Learned estimates of DFT results:

We ran ML-r2SCAN+rVV10 on tetragonal AlInP2(100) [zincblende (110)] deposited on cubic LuMg(111), coincidence cell 2 (remark: this method failed a lab check) and found that its ideal work of separation (W_sep) is 2.62 J m-2.
We ran ML-r2SCAN+rVV10 on tetragonal Cu2CdSnTe4(001) deposited on orthorhombic SrGd2O4(001) (remark: this method failed a lab check) and found that its ideal work of separation (W_sep) is 0.66 J m-2.